These calculated values have been blurred a little, so none is exact.

We report the approximate DFT-HSE06 metastable transition level below conduction band (+1/0) for a fluorine-for-oxygen substitution neighboring a magnesium-for-hafnium substitution (F_{O}–Mg_{Hf}) in baddeleyite-type hafnium dioxide (remark: the host may rearrange around F_O–Mg_Hf(+1)) as 4.31 eV.
The approximate r2SCAN+rVV10 with HSE06 band edges result for the hole barrier from the lower sheet into the upper of the 2D heterostructure PbI2/PtSeTe (remark: this method failed a lab check: barrier for holes) is about 2.1 eV.
Applied to I-42d AgAlS2(110) on R-3c InF3(10-14), approximate r2SCAN+rVV10 with HSE06 band edges gives the valence offset (film less substrate) as 3.50 eV.
The predicted transition level above valence band (-1/-2) for a magnesium-for-hafnium substitution neighboring a vacant oxygen site (Mg_{Hf}–Va_{O}) in monoclinic hafnium dioxide (P2_1/c, no. 14), using approximate DFT-HSE06, is 4.85 eV.
Based on approximate DFT-r2SCAN, the upper bound on the migration barrier (in all three dimensions) for interstitial platinum (Pt_{i}) diffusion in 4H-silicon carbide (P6_3mc, no. 186, q = 0) is estimated at 2.4 eV.
Evaluating the segregation energy (from the interior of In0.25Ga0.75As) for the In0.25Ga0.75As/GaAs(001) heterojunction with an interfacial H interstitial (impurity sheet density 1.56×10¹⁴ cm⁻²) with approximate DFT-HSE06 gives about 0.1 eV.
We report the approximate DFT-HSE06 binding energy (positive if they attract) (between neutral defects) for Hf on Si's site next to interstitial K in alpha-quartz SiO2 (P3221) (remark: the host may rearrange around Hf_Si–K_i(0)) as 0.75 eV.
Estimated energy relative to the main interface site (in place of Ga, in the seventh atomic layer of GaAs) for Be incorporated on Al or Ga sites at the Al0.25Ga0.75As/GaAs(001) heterojunction interface (impurity sheet density 1.56×10¹⁴ cm⁻²) (approximate DFT-r2SCAN): -0.03 eV.
Our approximate r2SCAN+rVV10 with HSE06 band edges estimate of the valence offset (film less substrate) for Pnma SrCaSi(100) on Fd-3m Si(111) is about -0.08 eV.
Our approximate DFT-r2SCAN estimate of the migration barrier (in all three dimensions) for diffusion of oxygen-site sulfur via oxygen vacancies in rutile germanium oxide (P4_2/mnm, no. 136, q = 0) is about 3.6 eV.
With approximate DFT-r2SCAN, the segregation energy (from the interior of In0.5Ga0.5As) for the In0.5Al0.5As/In0.5Ga0.5As(001) heterojunction with an interfacial F interstitial (impurity sheet density 1.44×10¹⁴ cm⁻²) is -0.65 eV.
The migration barrier (within the (0 0 1) plane) that approximate DFT-HSE06 assigns to interstitial argon (Ar_{i}) diffusion in bulk 2H-tungsten disulphide (P6_3/mmc, no. 194, q = 0) (remark: r2SCAN's barrier changed by -0.38 eV from the smaller supercell to the larger, so it may not be converged in the cell's size) is 1.19 eV.
